# Learned estimates of DFT results for materials that may not exist (not first-principles results)

Q: What does ML-HSE06 give for Bi3CeTe6 (space group C2221, no. 20)?
A: The predicted minimum vertical gap between the valence and conduction bands is 1.28 eV.

Task: estimate the ML-r²SCAN+rVV10 with HSE06 band edges result for the hcp Er(0001)/hexagonal GaN(10-10) contact (remark: this method failed a lab check; 4f levels left out).
Answer: p-type SBH 2.28 eV